Estimates for ideal, clean interfaces

{"formula": "orthorhombic FeAl3Si2(001) grown on cubic SnF3(110)", "xc": "ML-r2SCAN+rVV10", "remark": "this method failed a lab check: work of separation", "ideal work of separation (W_sep) [J/m^2]": 2.13}
{"formula": "P-3m1 SrZn2P2(0001) on I4/mmm Ba2HfS4(110)", "xc": "ML-r2SCAN+rVV10", "ideal work of separation (W_sep) [J/m^2]": 0.47}
{"formula": "hexagonal NbSi2(0001) grown on tetragonal Mo2N(001)", "xc": "ML-r2SCAN+rVV10", "ideal work of separation (W_sep) [J/m^2]": 4.04}
{"formula": "cubic HoS(100) grown on orthorhombic Ba3GeO(010)", "xc": "ML-r2SCAN+rVV10", "remark": "this method failed a lab check: work of separation", "ideal work of separation (W_sep) [J/m^2]": 0.92}
{"formula": "hexagonal MoC(10-10) grown on orthorhombic CoB(210)", "xc": "ML-r2SCAN+rVV10", "ideal work of separation (W_sep) [J/m^2]": 4.6}
{"formula": "cubic TiRu(111) grown on cubic C(111)", "xc": "ML-r2SCAN+rVV10", "remark": "this method failed a lab check: work of separation", "ideal work of separation (W_sep) [J/m^2]": 6.15}
{"formula": "tetragonal Ni3P(100) grown on rhombohedral CuGaO2(01-12)", "xc": "ML-r2SCAN+rVV10", "remark": "this method failed a lab check: work of separation", "ideal work of separation (W_sep) [J/m^2]": 1.35}
{"formula": "cubic ZrO2(111) grown on trigonal CaMg2Bi2(0001)", "xc": "ML-r2SCAN+rVV10", "ideal work of separation (W_sep) [J/m^2]": 0.82}
{"formula": "Fm-3m YSb(100) on P6/mmm LaGa2(0001)", "xc": "ML-r2SCAN+rVV10", "ideal work of separation (W_sep) [J/m^2]": 1.41}
{"formula": "tetragonal TaRu(110) grown on rhombohedral MoB2(10-11)", "xc": "ML-r2SCAN+rVV10", "ideal work of separation (W_sep) [J/m^2]": 5.13}
{"formula": "rhombohedral Y2C(0001) grown on tetragonal TiH2(101)", "xc": "ML-r2SCAN+rVV10", "ideal work of separation (W_sep) [J/m^2]": 2.01}
{"formula": "Pd(001) on Ca-ended CaSnO3(010) (orthorhombic perovskite structure)", "xc": "ML-r2SCAN+rVV10", "remark": "this method failed a lab check: a work of adhesion's change between two substrates", "separation work [J/m^2]": 1.22}